Estimates for ideal, clean interfaces

1. trigonal La2O3(01-11) on trigonal CaCd2Sb2(0001): estimated r2SCAN+rVV10 interface separation energy 0.68 J/m^2
2. hexagonal Cr2AlC(10-10) on bcc Nb(110): estimated r2SCAN+rVV10 interface separation energy 3.49 J/m^2
3. hexagonal Hf5Ge3(10-10) on tetragonal Cr5B3(101): estimated r2SCAN+rVV10 interface separation energy 4.7 J/m^2
4. cubic ScAl3(111) on hexagonal Zr(10-11): estimated r2SCAN+rVV10 interface separation energy 2.97 J/m^2
5. hexagonal Zn(0001) on orthorhombic Ca2Sn(100): estimated r2SCAN+rVV10 (remark: this method failed a lab check: work of separation) interface separation energy 1.37 J/m^2
6. rutile RuO2(110) on orthorhombic YCuS2(100): estimated r2SCAN+rVV10 (remark: this method failed a lab check: work of separation) interface separation energy 2.01 J/m^2
7. TaN(10-11) (P-62m) on tetragonal TlAlF4(001): estimated r2SCAN+rVV10 (remark: this method failed a lab check: work of separation) interface separation energy 0.5 J/m^2
8. Fm-3m TbTe(100) on Fm-3m Au(111): estimated r2SCAN+rVV10 interface separation energy 1.7 J/m^2
9. orthorhombic MoP2(010) on tetragonal MoSi2(001): estimated r2SCAN+rVV10 interface separation energy 2.01 J/m^2
10. Pm-3m LaCd(100) on Fm-3m SrS(100): estimated r2SCAN+rVV10 (remark: this method failed a lab check: work of separation) interface separation energy 0.78 J/m^2
11. Sb(0001)/TiO2-terminated SrTiO3(001) (cubic perovskite type) interface: estimated r2SCAN+rVV10 (remark: this method failed a lab check: a work of adhesion's change between two substrates) work of interfacial separation per unit area 0.36 J/m^2
12. cubic LuPd(100) on cubic K2SnCl6(110): estimated r2SCAN+rVV10 (remark: this method failed a lab check: work of separation) interface separation energy 2.48 J/m^2
13. P42/mnm IrO2(110) on Fd-3m ZrMo2(111): estimated r2SCAN+rVV10 interface separation energy 5.13 J/m^2
14. orthorhombic Sb2Se3(100) on tetragonal BaTiO3(110): estimated r2SCAN+rVV10 interface separation energy 0.53 J/m^2
15. Imma Zn2SnO4(001) [spinel (100)] on P3121 BaZnO2(01-12): estimated r2SCAN+rVV10 interface separation energy 1.94 J/m^2
16. Pm-3m Na3OCl(110) on Fm-3m NaF(100): estimated r2SCAN+rVV10 interface separation energy 0.37 J/m^2